Estimates, from a fitted model

# ML-estimated Debye temperature [K]; ML-estimated room-temperature thermal conductivity [W/m·K]; ML-estimated volume per atom V₀ [Å³]
Hf0.35Zr0.65: 248 20.9 23.0
CsCo<sub>2</sub>As<sub>2</sub>: 247 9.5 21.6
ErAg2Sn: 215 27.1 20.8
Ta<sub>2</sub>Mg<sub>2</sub>O<sub>7</sub>: 477 2.27 11.64
Zr3Ga2O: 378 5.8 16.52
Y<sub>2</sub>Mo<sub>3</sub>Fe<sub>7</sub>: 367 6.7 14.83
GdSn<sub>0.6</sub>Ge<sub>2.4</sub>: 257 18.4 21.1
Ce<sub>2</sub>Er<sub>2</sub>CuS<sub>7</sub>: 283 1.23 22.0
Ti<sub>2</sub>CSe: 621 21.2 13.44
GeLaSn: 247 10.6 26.2
Ru0.41As1.59: 410 8.6 18.13
LaCuTc<sub>3</sub>: 230 11.4 17.54
Zr0.1B2Mo0.9: 788 49.9 8.82
Sr<sub>2</sub>MnNi<sub>3</sub>Sb<sub>4</sub>: 213 10.1 21.7
K<sub>2</sub>CoSe<sub>2</sub>: 185 1.54 28.9
IAgAuTe<sub>3</sub>: 143 0.498 30.4